Surrogate-model predictions for possibly hypothetical materials.

With ML-r2SCAN meta-GGA, we obtain for Y3MoO6(BO3) in P63 an effective hole mass of 4.4 m0.
Calculations on CuGa2O(SeO3)3 in Pmna with ML-r2SCAN meta-GGA yield an effective hole mass of 10.7 m0.
Calculations on Pb31FeSe32 in Pm-3m with ML-r²SCAN, averaged at 300 K, over all directions yield an average effective mass of holes of 0.42 m0.
Calculations on UWSe4O18 in Pm with ML-r2SCAN meta-GGA yield an effective hole mass of 15.3 m0.
Calculations on ordered Ba₀.₅Sr₁.₅CaMoO₆ in I4̄m2, no. 119 with ML-r2SCAN meta-GGA yield an effective hole mass of 3.22 m0.
With ML-r2SCAN meta-GGA, we obtain for KRb₇Mn₇Cu₈NiS₁₆ in P2₁/c, no. 14 an effective hole mass of 5.1 m0.
Calculations on Ge14H13BrO3Se in P-1 with ML-r²SCAN+rVV10 yield an effective hole mass of 2.17 m0.
With ML-r²SCAN+U, we obtain for Li₂VOF₄ in Cc, no. 9 an effective hole mass of 21.5 m0.
Calculations on Cs₂Zn₃Te₄ in Fmmm, no. 69 with ML-r²SCAN+rVV10 yield an effective hole mass of 0.76 m0.
Calculations on C₈H₁₄Cl₂N₂O₂Pd in P1̄, no. 2 with ML-r²SCAN+rVV10, averaged at 300 K yield an average effective mass of holes of 17.2 m0.
Calculations on LiHf2Ag3F12 in P21/c with ML-r2SCAN meta-GGA yield an effective hole mass of 22.8 m0.
With ML-r2SCAN meta-GGA, we obtain for CaScAlSiO₆ in C2, no. 5 an effective hole mass of 4.6 m0.
With ML-r2SCAN meta-GGA, we obtain for K₄Ra₉Ag₂H₄₈Ir₈ in P1, no. 1 an effective hole mass of 19.7 m0.
Calculations on Ca₂ScZnBO₆ in C2/c, no. 15 with ML-r²SCAN+U yield an effective hole mass of 2.00 m0.
Calculations on Ca₃Mo₂O₆N₂ in R3̄m, no. 166 with ML-r2SCAN meta-GGA yield an effective hole mass of 5.0 m0.
Calculations on CsTaTeO₆ in Immm, no. 71 with ML-r2SCAN meta-GGA yield an effective hole mass of 2.53 m0.